Surrogate-model predictions

hexagonal La₂O₃, nitrogen–magnesium defect pair (Nᵢ–Mg_La)
functional: ML-predicted HSE06
pair binding energy (neutral defects, positive means attraction): 2.53 eV

rutile TiO2 [P42/mnm], vacancy of O next to interstitial Cu
functional: ML-HSE06
pair binding energy ((V_O-Cuᵢ)³⁺ from V_O²⁺ + Cuᵢ⁺, positive means attraction): 0.35 eV

InGaZnO₄ [P2/m, monoclinic], tin–lithium defect pair (Sn_Ga–Li_Ga), atomically ordered alloy
functional: ML-predicted HSE06
pair binding energy (n-type limit, E_F = E_c, positive means attraction): 0.93 eV

β-Ga2O3 [C2/m], N on O's site next to O on Ga's site
functional: estimated HSE06
pair binding energy ((N_O-O_Ga)⁻ from N_O⁻ + O_Ga⁰, positive means attraction): 1.63 eV

HfO₂ [Pca2₁, orthorhombic], calcium–carbon defect pair (Ca_Hf–C_Hf)
functional: ML-estimated HSE06
pair binding energy (neutral defects, positive means attraction): 1.75 eV

w-AlN, nitrogen–carbon defect pair (N_Al–C_N)
functional: ML-predicted HSE06
pair binding energy (neutral defects, positive means attraction): 3.56 eV

MgO [Fm-3m], Br on O's site next to Ti on Mg's site
functional: estimated HSE06
pair binding energy ((Br_O-Ti_Mg)⁻ from Br_O⁻ + Ti_Mg⁰, positive means attraction): 0.88 eV

α-Al2O3 [R-3c], Ca on Al's site next to Fe on Al's site
functional: ML-estimated HSE06
pair binding energy ((Ca_Al-Fe_Al)²⁻ from Ca_Al⁻ + Fe_Al⁻, positive means attraction): -0.31 eV

zincblende Si₀.₅Ge₀.₅, sulfur–boron defect pair (S_Ge–B_Si), atomically ordered alloy
functional: surrogate HSE06
pair binding energy ((B_Si-S_Ge)⁺ from B_Si⁻ + S_Ge²⁺, positive means attraction): 0.82 eV

zircon-type HfSiO₄, vacancy–carbon defect pair (V_O–C_Hf)
functional: ML-estimated HSE06
pair binding energy ((C_Hf-V_O)³⁺ from C_Hf⁺ + V_O²⁺, positive means attraction): 1.23 eV

wurtzite GaN [P63mc], As on N's site next to Zr on Ga's site
functional: ML-predicted HSE06
pair binding energy (neutral defects, positive means attraction): -0.14 eV

3C-SiC, iodine–silver defect pair (I_Si–Ag_Si)
functional: ML-estimated HSE06
pair binding energy (n-type limit, E_F = E_c, positive means attraction): 1.57 eV

diamond-cubic Ge, oxygen–copper defect pair (Oᵢ–Cu_Ge)
functional: estimated HSE06
pair binding energy (E_F = E_v + E_g/2, positive means attraction): 0.52 eV

monoclinic ZrO2 [P21/c], C on O's site next to Na on Zr's site
functional: surrogate HSE06
pair binding energy (neutral defects, positive means attraction): 8.28 eV

rutile GeO2 [P42/mnm], Ba on Ge's site next to W on Ge's site
functional: estimated HSE06
pair binding energy (n-type limit, E_F = E_c, positive means attraction): 0.63 eV